LaBi (100)/LaOF (001) contact / ML-r2SCAN+rVV10 with HSE06 band edges (remark: this method failed a lab check) / electron barrier 2.6 eV
P42/mnm TaO2(110) on P42/mnm ZnF2(100) / ML-r2SCAN+rVV10 with HSE06 band edges (remark: this method failed a lab check) / electron barrier 0.6 eV
Fm-3m HfB12(110) on F-43m NdPdBi(110) / ML-r2SCAN+rVV10 with HSE06 band edges (remark: this method failed a lab check; 4f levels left out) / electron barrier 0.3 eV
Ti (10-10)/ZnSb (100) contact / ML-r2SCAN+rVV10 with HSE06 band edges (remark: this method failed a lab check) / electron barrier 0.5 eV
YAg (110)/BaGeO3 (001) contact, fit 2 / ML-r2SCAN+rVV10 with HSE06 band edges (remark: this method failed a lab check) / electron barrier 0.2 eV
ZrB12 (110)/MgO (100) contact / ML-r2SCAN+rVV10 with HSE06 band edges (remark: this method failed a lab check) / electron barrier 2.7 eV
Im-3m Cs(110) on P42/mnm TiO2(101), fit 2 / ML-r2SCAN+rVV10 with HSE06 band edges (remark: this method failed a lab check) / electron barrier 0.4 eV
Ta2C (0001)/Cu2HgSiS4 (010) contact / ML-r2SCAN+rVV10 with HSE06 band edges (remark: this method failed a lab check) / electron barrier 0.7 eV
Yb3Si5 (10-10)/KNdS2 (0001) contact / ML-r2SCAN+rVV10 with HSE06 band edges (remark: this method failed a lab check; 4f levels left out) / electron barrier 1.7 eV
CuAl (11-2)/LiTaO3 (11-20) contact / ML-r2SCAN+rVV10 with HSE06 band edges (remark: this method failed a lab check) / electron barrier 0.6 eV
P-6m2 TaN(10-10) on Pm-3m TlBr(110), fit 3 / ML-r2SCAN+rVV10 with HSE06 band edges (remark: this method failed a lab check) / electron barrier 1.1 eV
FePt (001)/cubic ZnS (110) contact / ML-r2SCAN+rVV10 with HSE06 band edges (remark: this method failed a lab check) / electron barrier 1.2 eV
Pm-3m SrMg(110) on P-4m2 CdZnTe2(001) [zincblende (100)] / ML-r2SCAN+rVV10 with HSE06 band edges (remark: this method failed a lab check) / electron barrier 0.4 eV
TbAs (100)/LiNbO2 (0001) contact / ML-r2SCAN+rVV10 with HSE06 band edges (remark: this method failed a lab check; 4f levels left out) / electron barrier 2.3 eV
Hf3Si2 (100)/ScAlN2 (110) [wurtzite (10-10)] contact / ML-r2SCAN+rVV10 with HSE06 band edges (remark: this method failed a lab check) / electron barrier 1.4 eV
Ta3Al2C (110)/Ba2PCl (0001) contact, fit 2 / ML-r2SCAN+rVV10 with HSE06 band edges (remark: this method failed a lab check) / electron barrier 0.9 eV
Pd (100)/CdCl2 (0001) contact / ML-r2SCAN+rVV10 with HSE06 band edges (remark: this method failed a lab check) / electron barrier 0.6 eV
P6/mmm NbB2(10-11) on P2/c Lu2WO6(001), fit 3 / ML-r2SCAN+rVV10 with HSE06 band edges (remark: this method failed a lab check) / electron barrier 0.9 eV
Ti5Si3 (10-10)/orthorhombic perovskite BaTiO3 (100) contact / ML-r2SCAN+rVV10 with HSE06 band edges (remark: this method failed a lab check) / electron barrier 0.2 eV
TiN (100)/Cu2HgSiTe4 (110) contact / ML-r2SCAN+rVV10 with HSE06 band edges (remark: this method failed a lab check) / electron barrier 0.2 eV
ZrC (100)/TlI (001) contact / ML-r2SCAN+rVV10 with HSE06 band edges (remark: this method failed a lab check) / electron barrier 0.9 eV
Ag (111)/ZnSb2O6 (100) contact / ML-r2SCAN+rVV10 with HSE06 band edges (remark: this method failed a lab check) / electron barrier -0.2 eV
Ti5Si3 (10-10)/SrHBr (001) contact / ML-r2SCAN+rVV10 with HSE06 band edges (remark: this method failed a lab check) / electron barrier 0.8 eV
Cmcm Pd3S(001) on P42/mnm TiO2(110) / ML-r2SCAN+rVV10 with HSE06 band edges (remark: this method failed a lab check) / electron barrier 0.5 eV